Task: estimate the ML-r²SCAN+rVV10 result for YBr2Cl (space group C2/m).
Answer: formation energy per atom -2.31 eV atom⁻¹